# Approximate values from a learned model for known or invented materials

ML-r2SCAN+rVV10 run on Y5MnTe5 [C2/m] finished: predicted E_gap = 0.00 eV
ML-r²SCAN run on Zr3Co8Al [R3m] finished: predicted E_gap = 0.00 eV
ML-r²SCAN run on ScMoO4 [P-1] finished: predicted E_gap = 0.80 eV
ML-r2SCAN+rVV10 run on Tl3BiBr4Cl2 [Fmm2] finished: predicted E_gap = 2.56 eV
ML-r²SCAN run on Sc2MgCu2 [P4/mbm] finished: predicted E_gap = 0.00 eV
ML-r²SCAN run on Th3As5Se [Pmmn] finished: predicted E_gap = 0.00 eV
ML-r²SCAN run on Al24NbB7N32 [P-1] finished: predicted E_gap = 0.98 eV
ML-r²SCAN run on BaCu(CO3)2 [P-1] finished: predicted E_gap = 1.40 eV
ML-r²SCAN run on Ba5Ca9Ga7AgAu6 [P4mm] finished: predicted E_gap = 0.00 eV
ML-r²SCAN run on Y3Cu2Zn7 [R-3m] finished: predicted E_gap = 0.00 eV
ML-r²SCAN run on SrTb2Mn4 [P-3m1] (remark: 4f levels left out) finished: predicted E_gap = 0.00 eV
ML-r2SCAN+rVV10 run on Y6PdBi2 [P-62m] finished: predicted E_gap = 0.00 eV